Hf$_2$Si on InP (110) / ML-r2SCAN with HSE06 band edges (remark: this method failed a lab check) / Schottky barrier height for electrons 0.31 eV
Hf$_5$Ga$_3$ on InP (110) / ML-r2SCAN with HSE06 band edges (remark: this method failed a lab check) / Schottky barrier height for electrons 0.28 eV
ScPd$_2$Ga on InGaP$_2$ (001) / ML-r2SCAN with HSE06 band edges (remark: this method failed a lab check) / Schottky barrier height for electrons 0.67 eV
PtAl$_2$ on AlGaN$_2$ (000$\bar{1}$) / ML-r2SCAN with HSE06 band edges (remark: this method failed a lab check) / Schottky barrier height for electrons 2.15 eV
Zr$_3$In on GaN (0001) / ML-r2SCAN with HSE06 band edges (remark: this method failed a lab check) / Schottky barrier height for electrons 0.91 eV
Hf on SiGe (100) / ML-r2SCAN with HSE06 band edges (remark: this method failed a lab check) / Schottky barrier height for electrons 0.43 eV
CuGa$_2$ on CdTe (001) / ML-r2SCAN with HSE06 band edges (remark: this method failed a lab check) / Schottky barrier height for electrons 0.31 eV
ScCu$_2$Ga on Ga$_2$AsP (001) / ML-r2SCAN with HSE06 band edges (remark: this method failed a lab check) / Schottky barrier height for electrons 0.74 eV